Read every value below as a machine-learned estimate of what the stated method would give, not as a calculation or measurement. Some random noise has been added.

At the ML-estimated r2SCAN level, the work of separation (relaxed separated slabs minus the joined interface, per unit area, with the impurity on its preferred side) for Ru(0001) on Ga-ended 211 MAX-type Ti2GaC(0001) with 7.0 Cl atoms per square nanometre between them (remark: not checked against measurements) is 0.1 J/m².
Using ML-estimated r2SCAN, we find that the interfacial segregation energy for the Hf interstitial placed at the CoAl-on-Si(001) interface (remark: an idealized interface) is -2.9 eV.
The short answer is that the ML-estimated r2SCAN+rVV10 relaxed work of separation for Au(111) bonded to Re-ended rhenium diboride-type ReB2(0001) with 9.8 atoms/nm² of S in between (remark: this method has passed no lab check, and failed one on pairs that react) is 0.6 J/m2.
The entry for the Zr_Ge substitutional defect in the first coordination shell of substitutional Al on the Si site in SiGe, ordered as zinc blende (the real alloy is random) records the ML-estimated HSE06 association energy (energy released on pairing, with all species neutral) as 0.57 eV.
Evaluating the neutral-interstitial binding energy for the Sb4V cluster in silicon with an interstitial Cl atom attached with ML-estimated HSE06 gives 0.9 eV.
